Estimated by a model fitted to DFT

estimated r2SCAN+rVV10 predicts that PtCoO2(0001) on a trigonal GeO2(10-10) substrate (remark: this method failed a lab check: work of separation) has a separation work of 4.55 J/m².

estimated r2SCAN+rVV10 predicts that BaBr2(100) on a Sr2Si(100) substrate has a separation work of 0.49 J/m².

estimated r2SCAN+rVV10 gives PtSb(10-10) on a RbF(100) substrate (remark: this method failed a lab check: work of separation) a separation work of 0.23 J/m².

estimated r2SCAN+rVV10 predicts that Ba2ZnSb2(011) on a NaO(10-10) substrate has a separation work of 0.81 J/m².

estimated r2SCAN+rVV10 predicts that TbTe(100) on a hexagonal BN(0001) substrate (remark: this method failed a lab check: work of separation) has a separation work of 0.31 J/m².

estimated r2SCAN+rVV10 predicts that bcc W(110) on a MgGeP2(101) substrate (remark: this method failed a lab check: work of separation) has a separation work of 2.99 J/m².

estimated r2SCAN+rVV10 gives SnS2(0001) on a SrV2O6(001) substrate a separation work of 0.22 J/m².

estimated r2SCAN+rVV10 predicts that ZrMo2(100) on a BaSrTi2O6(110) [perovskite (100)] substrate (remark: this method failed a lab check: work of separation) has a separation work of 3.16 J/m².

estimated r2SCAN+rVV10 gives MgPd(110) on a NdB3O6(10-1) substrate (remark: this method failed a lab check: work of separation) a separation work of 0.78 J/m².

estimated r2SCAN+rVV10 predicts that Nd(0001) on a ThNi2(10-10) substrate has a separation work of 3.33 J/m².

estimated r2SCAN+rVV10 predicts that ScAl3(111) on a NiAl(110) substrate has a separation work of 2.75 J/m².

estimated r2SCAN+rVV10 gives Ca(111) on BaSO4(100) (baryte structure) (remark: this method failed a lab check: a work of adhesion's change between two substrates) an ideal work of separation (W_sep) of 1.03 J/m².